Rough figures, taken from calculations and perturbed at random

crystal	space group	system	theory	remark	result
α-alumina	R-3c	complex formed by Ca replacing Al and a vacancy on the Al sublattice	approximate HSE	Ca_Al–v_Al(+1) can rearrange into a lower defect; a lower state of Ca_Al–v_Al(+1) may be missing; Ca_Al–v_Al(0) can rearrange into a lower defect; Ca_Al–v_Al can rearrange into a lower defect	(0/1+) thermodynamic transition level above the valence band edge 1.15 eV
bixbyite In2O3	Ia-3	N on O's site next to Zr on In's site	approximate HSE	N_O–Zr_In(+5) may not be converged; N_O–Zr_In(+3) has rearranged away from the named sites	(3+/5+) thermodynamic transition level above the valence band edge 1.18 eV
4H-silicon carbide	-	complex formed by Mg replacing Si and the F interstitial	approximate HSE	-	(0/1+) thermodynamic transition level above the valence band edge 0.52 eV
monoclinic hafnium oxide	P2$_{1}$/c	complex formed by W replacing Hf and Y replacing Hf	approximate HSE	-	(2-/1-) thermodynamic transition level above the valence band edge 5.39 eV
molybdenite (molybdenum disulfide)	P6$_{3}$/mmc	complex formed by Cl replacing S and W replacing Mo	approximate HSE	-	(0/1+) thermodynamic transition level above the valence band edge 1.4 eV
wurtzite gallium nitride	P6$_{3}$mc	complex formed by Li replacing Ga and Mg replacing Ga	approximate HSE	-	(3-/2-) thermodynamic transition level above the valence band edge 1.86 eV
wurtzite aluminum nitride	P6$_{3}$mc	complex formed by S replacing N and a vacancy on the N sublattice	approximate HSE	-	(2-/1-) thermodynamic transition level above the valence band edge 5.15 eV
monoclinic zirconia	P2$_{1}$/c	complex formed by Ge replacing Zr and Sc replacing Zr	approximate HSE	-	(3-/1-) thermodynamic transition level above the valence band edge 3.49 eV